At the ML-r2SCAN meta-GGA level, TaMn$_{2}$Ni$_{9}$(101) surface in P4/mmm shows a WF of 4.4 eV.